These calculated values have been blurred a little, so none is exact

* C (Fd-3m), Al on C's site next to a vacancy of C: approximate HSE06 (0/-) acceptor level above the valence band 1.09 eV
* α-quartz silica, C-S pair (C_O–S_O): approximate HSE06 (+/0) donor level above the valence band 3.5 eV
* ZrSiO4 (I41/amd), F on O's site next to N on O's site: approximate HSE06 (+/0) donor level above the valence band 2.08 eV
* wurtzite zinc oxide, Cl-Ga pair (Cl_O–Ga_Zn): approximate HSE06 binding energy of the complex for neutral pair from neutral constituents (positive = bound) -1.3 eV